Estimates, from a fitted model

Columns: ML-estimated Debye temperature θ_D [K]; ML-estimated formation energy [eV per atom]; ML-estimated volume per atom [Å³ per atom]
NbTaVYZr 205 -0.04 20.8
Ba0.89Ir3.2Ru0.8P12 424 -0.74 16.42
SrV2As2 283 -0.79 19.91
Li12CeMn3V4 299 0.04 18.13
EuPdSi3 341 -0.64 18.23
Ta8Nb14Al3 291 -0.11 17.80
Ca2YIrI6 137 -1.5 36.4
Ag0.9Ir0.1 219 0.10 16.79